Machine-learning estimates, not calculations

crystal  space group  case  functional  result
alpha-quartz silicon(IV) oxide  P3221, No. 154  Re–C complex (ReSi–CSi)  ML-estimated hybrid DFT (HSE06)  binding energy (positive if they attract) (C_Si(0) + Re_Si(+1) → C_Si–Re_Si(+1)) 0.74 eV
gallium mononitride  -  Co–S complex (Co(i)–S(N))  ML-estimated hybrid DFT (HSE06)  binding energy (positive if they attract) (Fermi level at the conduction band's bottom) -0.55 eV